# A fitted model's guesses for possibly hypothetical materials (not first-principles results)

With ML-r2SCAN+rVV10, we obtain for RaHfAg₂Te₆ in Cmc2₁, orthorhombic a Young's modulus of 34.0 GPa. Calculations on SrCoSi₂O₆ in C2/c, monoclinic with ML-r2SCAN+U yield a Young's modulus of 161 GPa. Calculations on C₁₀H₁₀N₄ in P1̄, triclinic with ML-r2SCAN+rVV10 yield a Young's modulus of 16.3 GPa. With ML-PBEsol, we obtain for Mg₄Co₂Ge₂Ir₇ in P3m1, trigonal a Young's modulus of 238 GPa. With ML-r²SCAN, we obtain for ordered TiGeTe₂.₆₂₅S₀.₃₇₅ in Pnma, orthorhombic a Young's modulus of 39.5 GPa. Calculations on Ba₆RhPt in Amm2, orthorhombic with ML-r2SCAN+rVV10 yield a Young's modulus of 19.2 GPa. Calculations on MgGe in Cmcm, orthorhombic with ML-r²SCAN yield a Young's modulus of 67 GPa. Calculations on CaTiO₂ in P6₃/mmc, hexagonal with ML-PBEsol yield a Young's modulus of 272 GPa.